Learned estimates of DFT results for known or invented materials (not simulated directly):

At the ML-r²SCAN level, an amorphous SiO<sub>2</sub>/HfO<sub>2</sub> gate stack with 75% Ho–25% Zr oxide dipole layer (remark: a learned potential made the glass; this method failed a lab check; the HfO2 is largely crystalline) shows a threshold shift of -0.278 V.
According to ML-r2SCAN with hybrid band edges, amorphous P0.6Si0.4O2.3 on 4H-SiC (remark: a learned potential made the glass; this method failed a lab check) has an electron barrier of 4.33 eV.
At the ML-r²SCAN level, CaYCo₃Ge in Pnma shows a shear modulus of 40.1 GPa.
According to ML-DD-RSH-CAM, an O vacancy defect (VO) in zinc chromate (ZnCrO<sub>4</sub>) in Cmcm (remark: further charges may be stable) has a transition level above valence band (+1/0) of 3.58 eV.
According to ML-r2SCAN+rVV10 with HSE06 band edges, magnesium orthogermanate (111) grown on titanium dioxide (112) [I4<sub>1</sub>/amd] has a valence offset (film less substrate) of -0.35 eV.
According to ML-r2SCAN+rVV10, P43212 Y2Ge2O7(001) on I4/mmm Ba2HfS4(001) (remark: this method failed a lab check) has a work of separation of 0.97 J/m².
According to ML-r2SCAN+rVV10, Bi<sub>4</sub>SnS<sub>4</sub> in P-3m1 has an estimated band gap of 0.00 eV.
According to ML-r2SCAN with HSE06 band edges, the pentatungsten trisilicide/aluminum phosphide (001) contact (remark: this method failed a lab check) has an electron barrier of 0.72 eV.
According to ML-r²SCAN, Rh<sub>4</sub>Mo<sub>3</sub> in Cmcm has a plasma frequency of 4.31 eV.
At the ML-r2SCAN on a learned potential's paths level, K vacancy migration in SmK<sub>2</sub>P<sub>2</sub>S<sub>7</sub> in C2 (ion charge: 1, path: the easiest) shows a migration barrier of 0.55 eV.
According to ML-r2SCAN with HSE06's shift, a-Ga<sub>2</sub>O<sub>3</sub>–Al<sub>2</sub>O<sub>3</sub>–SiO<sub>2</sub>–ZnO (43.2 mol% Ga<sub>2</sub>O<sub>3</sub>, 16.8 mol% Al<sub>2</sub>O<sub>3</sub>, 25.6 mol% SiO<sub>2</sub>, 14.4 mol% ZnO) (remark: a learned potential made the glass; this method failed a lab check) has an estimated Tauc gap of 3.92 eV.
At the ML-r²SCAN level, Zn and Ge on each other's sites in zinc germanium arsenide (ZnGeAs<sub>2</sub>) in I-42d (charge: 0) shows an energy to exchange two nearby atoms of 0.71 eV.
According to ML-r²SCAN, In<sub>11</sub>AuRb<sub>8</sub>(10-11) in R-3c has a surface energy of 0.24 J/m2.
According to ML-r²SCAN, NiWB<sub>4</sub> in I4/mmm has a bulk modulus of 298 GPa.
At the ML-r²SCAN level, K2Sc2As2O in I4/mmm shows an estimated band gap of 0.11 eV.
At the ML-r2SCAN+rVV10 with HSE06 band edges level, Fm-3m BaO(100) on R-3m KErTe2(0001), fit 2 (remark: 4f levels left out) shows a valence offset (film less substrate) of -1.47 eV.